LiY2PdO6 (P21/c) by ML-r²SCAN+rVV10 -> ΔHf -2.5 eV per atom
amorphous Sn61Zn25W14 oxide by ML-r²SCAN (remark: a learned potential made the glass) -> static relative permittivity 15
elemental magnesium (Mg) (No. 139), single tungsten impurity atom by ML-r²SCAN -> enthalpy of solution from the pure element 2.1 eV
As2Ra3Sb4Si3 (No. 12), native silicon interstitial (Si_i), in the growth regime where the defect forms most readily by ML-r²SCAN with HSE06 band edges (remark: further charges may be stable) -> formation energy with the Fermi level at midgap 1.9 eV
CaGa2O6Th (No. 26) by ML-r²SCAN+U (remark: without LO-TO splitting) -> highest Γ-point phonon frequency 715 cm-1
CdGeP2 (I-42d), interstitial H, in the growth that favours it most by ML-r²SCAN with HSE06 band edges (remark: further charges may be stable) -> formation energy with the Fermi level at midgap 1.5 eV
Ag4Bi12Hg2Pt11Te2 (No. 166), (0001) facet by ML-RPBE -> RPBE Ead(CO) -0.1 eV
titanium (Ti) (No. 194), single platinum impurity atom by ML-r²SCAN -> enthalpy of solution from the pure element -1.8 eV
C10H13ClN2O4 (P21) by ML-r²SCAN+rVV10 -> valence-band hole effective mass 9 m_0
CInScY2 (No. 123), (112) facet by ML-r²SCAN -> work function φ 2.8 eV
Ir4MnS8 (No. 12), evaluated at temperature T = 300 K by ML-r²SCAN -> lattice thermal conductivity κl in the absence of isotopic disorder 11 W/(m·K)
amorphous Y37Si37B26 oxynitride with 65% N by ML-r²SCAN+rVV10 (remark: a learned potential made the glass) -> Young modulus 129 GPa
bilayer TaPd2Te3 by ML-r²SCAN+rVV10 (remark: this method failed a lab check) -> work of adhesion 0.37 J/m^2
C12H10HgSe2 (No. 14) by ML-r²SCAN+rVV10 -> electron band mass 2.0 m_0
Pnnm FeAs2(001)/F-43m CdS(111)B interface, coincidence cell 2 by ML-r²SCAN+rVV10 with HSE06 band edges -> valence band offset ΔEv (positive if lower in CdS) 1.1 eV
Ag2AlTi2 (No. 127), (100) facet by ML-RPBE -> nitrogen adsorption energy calculated with the RPBE functional -2.1 eV